Estimated by a model fitted to DFT

ML-estimated r²SCAN+rVV10 run on monoclinic TiO (20-1)/cubic MgPd (100) interface finished: work of separation W_sep = 2.7 J m-2
ML-estimated r²SCAN+rVV10 run on Fm-3m NbC(100) on I4/mcm Mo5Si3(101) finished: work of separation W_sep = 2.7 J m-2
ML-estimated r²SCAN+rVV10 run on Ta2C (0001) with a NiAl (110) overlayer (remark: this method has passed no lab check, and failed one on pairs that react) finished: work of separation W_sep = 4.5 J m-2
ML-estimated r²SCAN+rVV10 run on fcc Al (100)/monoclinic CuAl (001) interface finished: work of separation W_sep = 3.1 J m-2
ML-estimated r²SCAN+rVV10 run on hexagonal WS2 (0001)/orthorhombic RuGa2 (001) interface finished: work of separation W_sep = 0.7 J m-2
ML-estimated r²SCAN+rVV10 run on rhombohedral CaCN2 (01-12)/kesterite Cu2ZnSnS4 (100) interface finished: work of separation W_sep = 0.3 J m-2
ML-estimated r²SCAN+rVV10 run on Pnma NiGe(101) on Fd-3m ZrMo2(110) finished: work of separation W_sep = 4.2 J m-2
ML-estimated r²SCAN+rVV10 run on rock-salt NaI (100)/cubic MgTe2 (100) interface finished: work of separation W_sep = 0.2 J m-2